Machine-learning estimates for materials that may not exist

Ti5Pt4 (I4/mmm), (301) surface; ML-r²SCAN; work function Φ: 4.26 eV
Fm-3m PbS(100) on I-42d CuInS2(110); ML-r²SCAN+rVV10 with HSE06 band edges; valence band discontinuity ΔE_v (positive if higher in PbS): 0.25 eV